Q: What does ML-r2SCAN+rVV10 give for the Al(111)/SnO monolayer contact?
A: The unrelaxed interfacial cleavage energy is 0.46 J m⁻².

Task: estimate the ML-r2SCAN+rVV10 result for the Au(100)/PtS2 monolayer contact.
Answer: unrelaxed interfacial cleavage energy 0.85 J m⁻²